* Ta2RhNb6 [C2/m]: ML-DFT-r2SCAN Drude plasma energy (maximum over directions) 5.39 eV
* Ca2Cu2FeO6 [C2/m, No. 12]: ML-r2SCAN+U spin polarisation P(EF) 100 %